ML-r2SCAN with HSE06 band edges predicts that a film of MgIn on AlSb(110) (remark: this method failed a lab check) has an n-type Schottky barrier of 1.0 eV.
an ML model of a dielectric-dependent hybrid with spin–orbit coupling predicts that β-Al0.75Ga1.25O3/β-AlIn0.5Ga0.5O3 on β-Al1.5Ga0.5O3(010) (remark: this method failed a lab check) has a band offset CBM(β-AlIn0.5Ga0.5O3) − CBM(β-Al0.75Ga1.25O3) of -0.9 eV.
ML-r2SCAN meta-GGA gives a (001) slab of SrTaPt2 in P4/mmm an E_vac − EF of 2.1 eV.
ML-r2SCAN+rVV10 predicts that paired Pb-on-Cu and Cu-on-Pb antisites in Pb6Cu2S7 in R-3 (charge: 0) has a formation energy of a close antisite pair of 1.3 eV.
an ML model of a dielectric-dependent hybrid with spin–orbit coupling gives the interface of β-Al0.25In0.25Ga1.5O3 with β-AlGaO3 on a (010) β-Al0.25Ga1.75O3 substrate (remark: this method failed a lab check) a band offset VBM(β-Al0.25In0.25Ga1.5O3) − VBM(β-AlGaO3) of 0.0 eV.
ML-r2SCAN meta-GGA predicts that a (100) slab of La2Ir3PtP4 in P-4m2 has an E_vac − EF of 4.0 eV.
ML-r2SCAN meta-GGA predicts that Na-doped Ti at 650 K has a Gibbs energy of GB segregation of -0.3 eV.
ML-r2SCAN meta-GGA predicts that an amorphous SiO2–HfO2 dielectric stack incorporating a layer of Al–Sm–O with cation fractions of 75% Al and 25% Sm (remark: a learned potential made the glass; this method failed a lab check; the HfO2 is largely crystalline) has a Vth shift of -0.08 V.
ML-r2SCAN meta-GGA gives MgIrF6 in Pc a bulk elastic modulus of 45 GPa.
an ML model of the study of adsorption in HSE06+D4 (starting from r2SCAN+rVV10's structures) predicts that the (010) surface of LiScNpS4 in Imma has an O adsorption energy (HSE06+D4) of 1.2 eV.
ML-r2SCAN+rVV10 gives TaIBr4 in Pmmn an average LTC at room temperature excluding isotope scattering, from r2SCAN Boltzmann transport calculations of 0.7 W/m-K.
ML-r2SCAN+U and HSE06 gives Ba2CrO4 in Pm a total (electronic + ionic) dielectric constant of 20.
ML-r2SCAN+rVV10 with HSE06 band edges predicts that the Ag2F(01-11)/CaF2(110) interface, lattice match 3 (remark: this method failed a lab check) has an n-type Schottky barrier of 4.5 eV.
ML-r2SCAN on a learned potential's paths predicts that Ge vacancy migration in Y2Ni4GeSb3 in P-4m2 (path: the easiest) has a diffusion barrier of 1.2 eV.
ML-r2SCAN meta-GGA predicts that NbBe2 in Fd-3m has a predicted VBM–CBM gap of 0.0 eV.
ML-DFT (PBEsol) predicts that Be7Co6BO in Pbcm has a bulk elastic modulus of 219 GPa.
ML-r2SCAN meta-GGA gives InGeN in R-3m a ΔHf of 0.1 eV/atom.
ML-HSE06 with spin–orbit coupling predicts that the interface of Al0.8125Ga0.1875As with In0.4375Al0.125Ga0.4375As on a (001) AlAs0.875Sb0.125 substrate (remark: this method failed a lab check) has a band offset CBM(In0.4375Al0.125Ga0.4375As) − CBM(Al0.8125Ga0.1875As) of -0.5 eV.
ML-r2SCAN meta-GGA gives a film of NbPt2 on Si(110) a specific interface energy γi of -0.1 J/m2.
ML-r2SCAN with HSE06 band edges gives a Pt_{Ga} center in InGaP2 in P-4m2 (at the chemical potential limit most favorable to the defect) (remark: further charges may be stable) a defect formation energy at mid-gap of 2.4 eV.
ML-HSE06 with spin–orbit coupling gives the interface of AlAs0.6875P0.3125 with MgS0.875Te0.125 on a (001) GaAs substrate (remark: this method failed a lab check) a band offset CBM(MgS0.875Te0.125) − CBM(AlAs0.6875P0.3125) of 0.3 eV.
ML-r2SCAN+rVV10 gives Sb(0001) on top of VN(001) (rock salt type) (remark: this method failed a lab check) a separation work of 0.6 J/m2.
ML-r2SCAN with HSE06 band edges predicts that a film of WNi4 on AlGaN2(0001) (remark: this method failed a lab check) has an n-type Schottky barrier of 1.8 eV.
ML-r2SCAN+rVV10 gives amorphous Si57Al28Y9Zn6 oxide (remark: a learned potential made the glass) an energy of formation of -3.0 eV/atom.